ML estimates for known or invented materials (not calculations).

ScIrZn2 (I4/mmm) / ML-r²SCAN / solar absorptance αs (opaque) 48.8 %
Sr3Ca4Sn3As2 (Cmmm) / ML-r²SCAN / solar absorptance αs (opaque) 62.4 %
SrCa3Pt2 (Pmc21) / ML-r²SCAN / solar absorptance αs (opaque) 42.0 %
CuGaZrTe2Se (Cmcm) / ML-r²SCAN+rVV10 / solar absorptance αs (opaque) 55.2 %